NiSb2 (space group Pa-3), neutral Ni vacancy, Ni-rich
functional: ML-r²SCAN
defect formation energy: 1.8 eV

Tl/c-BN(110) Schottky contact
functional: ML-r²SCAN
interface energy: 3.5 J/m²

tetragonal ZnMn3Sc4 (space group I4/mmm, tetragonal), (103) slab
functional: ML-r²SCAN
surface energy: 1.4 J/m²

orthorhombic PrScO3(100) with a polar orthorhombic ZrO2(100) overlayer
functional: ML-r2SCAN+rVV10
remark: this method failed a lab check
work of separation: 2.6 J/m²

triclinic Ca2CuIn2O12H12 (space group P-1, triclinic)
functional: ML-r²SCAN
hole mass: 19 m_e

orthorhombic GaSr2AsSe5 (space group Cmc21, orthorhombic)
functional: ML-DD-r2SCANH with spin-orbit coupling
estimated band gap: 1.8 eV

a-SiO2/a-HfO2 interface with Tb–Be oxide interlayer (cation ratio 75:25)
functional: ML-r²SCAN
remark: a learned potential made the glass; this method failed a lab check; the HfO2 is largely crystalline
threshold shift: -0.33 V

amorphous Si0.39Al0.31La0.3Ox
functional: ML-r2SCAN with HSE06's shift
remark: a learned potential made the glass; this method failed a lab check
estimated Tauc gap: 6.4 eV

orthorhombic HgFr2Cl4 (space group Cmmm, orthorhombic)
functional: ML-r²SCAN
electronic permittivity by r2SCAN: 2.8

cubic Ga2CuHf (space group Fm-3m, cubic)
functional: ML-r2SCAN, quasi-harmonic to first order
mean linear thermal expansion at 300 K by r2SCAN: 15 10⁻⁶/K

tetragonal Rh6Ag3Ga2Zr2Hf4 (space group P4/mbm, tetragonal)
functional: ML-r²SCAN
estimated band gap: 0.0 eV

triclinic SrNa4P6O18 (space group P1, triclinic)
functional: ML-r2SCAN+rVV10
shear modulus: 25 GPa

orthorhombic NbMg2O4 (space group Imma, orthorhombic), (112) slab
functional: ML-r²SCAN
adsorption energy of H by r2SCAN: -0.5 eV

tetragonal BAsO4(100) grown on orthorhombic Sr2PdO3(001)
functional: ML-r2SCAN+rVV10 with HSE06 band edges
valence offset (film less substrate): -4.9 eV

tetragonal PbO (lead(II) oxide) (space group P4/nmm, tetragonal), (001) slab
functional: ML-r²SCAN
surface energy: 0.1 J/m²

SrMoO4(112) with a Sb(0001) overlayer
functional: ML-r2SCAN+rVV10
remark: this method failed a lab check
work of separation: 0.3 J/m²

B4H9N4In (space group P-1)
functional: ML-HSE
estimated band gap: 4.7 eV

monoclinic CsNi3P3O11 (space group P21/c, monoclinic)
functional: ML-r2SCAN+U
shear modulus: 46 GPa

amorphous Mg54Co32B14 oxynitride with 23% N
functional: ML-r²SCAN
remark: a learned potential made the glass
static dielectric constant: 11

tetragonal FeNiSe2 (space group P-4m2, tetragonal), (100) slab
functional: ML-r2SCAN+rVV10
work function: 5.3 eV

cubic GeTe(110) with a cubic SiC2N4(110) overlayer
functional: ML-r2SCAN+rVV10
remark: this method failed a lab check
work of separation: 0.3 J/m²

tetragonal PtAg (space group P4/mmm, tetragonal)
functional: ML-r²SCAN
mean linear thermal expansion at 300 K: 14 ppm/K

monoclinic BiTlO2 (space group C2/c, monoclinic)
functional: ML-r2SCAN+rVV10
hole mass: 1.3 m_e

amorphous Ge–As–Te (26 at.% Ge, 18 at.% As and 56 at.% Te)
functional: ML-r2SCAN with HSE06's shift
remark: a learned potential made the glass; this method failed a lab check
estimated Tauc gap: 0.6 eV